crystal & method & remark & result \\
\hline
amorphous Sb83Sr17 oxide & ML-r2SCAN & a learned potential made the glass & predicted band gap E$_g$ including band-tail states 2.57 eV \\
amorphous Sb9Se91 & ML-r2SCAN+D3 & a learned potential made the glass & predicted band gap (tail states excluded) 1.40 eV \\
amorphous Ga22Se12Te66 & ML-r2SCAN+D3 & a learned potential made the glass & predicted band gap (tail states excluded) 0.99 eV \\
non-crystalline Ta$_{21.4}$Y$_9$Si$_{4.1}$O$_{46.6}$N$_{19}$ & ML-r2SCAN & a learned potential made the glass & predicted band gap E$_g$ including band-tail states 2.81 eV \\
amorphous Si68Al26Sc6 oxynitride with 29% N & ML-HSE06 & a learned potential made the glass & predicted band gap E$_g$ including band-tail states 4.39 eV \\
non-crystalline aluminum silicon yttrium oxide (Al$_{0.42}$Si$_{0.35}$Y$_{0.23}$O$_{1.675}$) & ML-HSE06 & a learned potential made the glass & predicted band gap E$_g$ including band-tail states 5.61 eV \\
non-crystalline scandium silicon oxide (Sc$_{0.74}$Si$_{0.26}$O$_{1.63}$) & ML-HSE06 & a learned potential made the glass & predicted band gap E$_g$ including band-tail states 5.36 eV \\
amorphous Y37Ta32Si31 oxynitride with 25% N & ML-r2SCAN & a learned potential made the glass & predicted band gap E$_g$ including band-tail states 3.04 eV \\
non-crystalline Se-As-Ge-Te (26 at.% As, 16 at.% Ge and 11 at.% Te, balance Se) & ML-r2SCAN+D3 & a learned potential made the glass & predicted band gap (tail states excluded) 1.52 eV \\
amorphous La38Al29Si27Ta6 oxide & ML-HSE06 & a learned potential made the glass & predicted band gap E$_g$ including band-tail states 5.53 eV \\
amorphous As12Ga7Se81 & ML-HSE06 & a learned potential made the glass & predicted band gap (tail states excluded) 1.99 eV \\
non-crystalline Te-As-Ge-Sb-Se (27 at.% As, 26 at.% Ge, 14 at.% Sb and 5 at.% Se, balance Te) & ML-r2SCAN+D3 & a learned potential made the glass & predicted band gap (tail states excluded) 1.05 eV \\